Surrogate-model predictions

| Compound | Method | Remark | Work of separation W_sep [J/m2] |
|---|---|---|---|
| ZrIr3(100) (Pm-3m)/Ni3Sn4(001) (C2/m) | surrogate r²SCAN+rVV10 | - | 4.58 |
| Mg(0001) (P63/mmc)/La2BiO2(103) (I4/mmm) | surrogate r²SCAN+rVV10 | - | 0.94 |
| BaSe3(101) (P-421m)/PbS(111) (Fm-3m) | surrogate r²SCAN+rVV10 | - | 0.5 |
| Al2O3(0001) (R-3c)/RbSmS2(0001) (R-3m) | surrogate r²SCAN+rVV10 | - | 0.43 |
| Lu(0001) (P63/mmc)/Hf2N2S(01-11) (P-3m1) | surrogate r²SCAN+rVV10 | this method failed a lab check: work of separation | 2.22 |
| Fm-3m Tl2PtCl6(111) on R-3m GaGeTe(0001) | surrogate r²SCAN+rVV10 | - | 0.3 |
| RbNdSe2(0001) (R-3m)/BiO2(111) (C2/c) | surrogate r²SCAN+rVV10 | - | 0.63 |
| Fm-3m Al(110) on F-43m NiMnSb(100) | surrogate r²SCAN+rVV10 | - | 3.04 |
| P63/mmc Ru2B3(10-10) on F-43m InP(110) | surrogate r²SCAN+rVV10 | this method failed a lab check: work of separation | 2.02 |
| Mo(100) (Im-3m)/SrPd5(0001) (P6/mmm) | surrogate r²SCAN+rVV10 | - | 4.37 |
| Fm-3m Rh(111) on I4/mcm Ir3Si(110) | surrogate r²SCAN+rVV10 | - | 5.05 |
| Au(111) (Fm-3m)/Ag3Sn(100) (Pmmn) | surrogate r²SCAN+rVV10 | - | 2.32 |
| NbAs(001) (I41md)/HfS3(001) (P21/m) | surrogate r²SCAN+rVV10 | this method failed a lab check: work of separation | 3.16 |
| Co2FeAl(110) (Fm-3m)/ThNiSn(110) (F-43m) | surrogate r²SCAN+rVV10 | this method failed a lab check: work of separation | 3 |
| ZrMo2(110) (Fd-3m)/YN(100) (Fm-3m) | surrogate r²SCAN+rVV10 | this method failed a lab check: work of separation | 2.19 |
| Cu(100) (Fm-3m)/MgB2(10-10) (P6/mmm) | surrogate r²SCAN+rVV10 | - | 3.32 |
| Ia-3 AgSbF6(110) on Fm-3m Rb2O(110) | surrogate r²SCAN+rVV10 | - | 1.03 |
| Pt(001) on SiC(10−10) (4H structure) | surrogate r²SCAN+rVV10 | this method failed its lab check | 3.99 |
| Ni3C(01-12) (R-3c)/SrCl2(110) (Fm-3m) | surrogate r²SCAN+rVV10 | this method failed a lab check: work of separation | 0.92 |
| SmRh(100) (Pm-3m)/Co2FeAl(111) (Fm-3m) | surrogate r²SCAN+rVV10 | - | 4.43 |
| Mo(100) (Im-3m)/Gd2BiO2(001) (I4/mmm) | surrogate r²SCAN+rVV10 | - | 2.88 |
| Im-3m Cs(111) on F-43m AlSb(111)A | surrogate r²SCAN+rVV10 | this method failed a lab check: work of separation | 0.69 |
| CoSi2(110) (Fm-3m)/V(100) (Im-3m) | surrogate r²SCAN+rVV10 | - | 4.03 |
| Pm(0001) (P63/mmc)/ThN(100) (Fm-3m) | surrogate r²SCAN+rVV10 | - | 1.96 |
| Si3N4(10-10) (P31c)/LiBr(110) (Fm-3m) | surrogate r²SCAN+rVV10 | - | 1.29 |
| IrGe4(10-11) (P3121)/LuNbO4(110) (C2/c) | surrogate r²SCAN+rVV10 | this method failed a lab check: work of separation | 0.94 |
| Y(0001) on MoB(110) (α-MoB structure) | surrogate r²SCAN+rVV10 | this method has passed no lab check, and failed one on pairs that react | 3.45 |
| PdCoO2(01-12) (R-3m)/PdAs2(110) (Pa-3) | surrogate r²SCAN+rVV10 | - | 1.5 |
| TbMg(110) (Pm-3m)/GeF2(100) (P212121) | surrogate r²SCAN+rVV10 | this method failed a lab check: work of separation | 2.5 |
| Nb(111) (Im-3m)/Si2N2O(110) (Cmc21) | surrogate r²SCAN+rVV10 | this method failed a lab check: work of separation | 2.8 |
| Y2BiO2(103) (I4/mmm)/AuZn(110) (Pm-3m) | surrogate r²SCAN+rVV10 | - | 1.33 |
| Zr5Te4(110) (I4/m)/Pb(100) (Fm-3m) | surrogate r²SCAN+rVV10 | - | 0.73 |